Estimated by a model fitted to DFT

Formula & Space group & Case & Method & Remark & Result \\
\hline
alpha-quartz silicon dioxide & P3$_2$21 & N-O pair ($\mathrm{N_{O}}$–$\mathrm{O_{i}}$) & ML-predicted HSE06 hybrid DFT & shallow levels aren't counted & (0/−1) charge transition level below the CBM 4 eV \\
HfO2 & Pca21 & K on Hf's site next to Sc on Hf's site & surrogate HSE06 hybrid DFT & shallow levels aren't counted & (−1/−2) charge transition level below the CBM 4.77 eV \\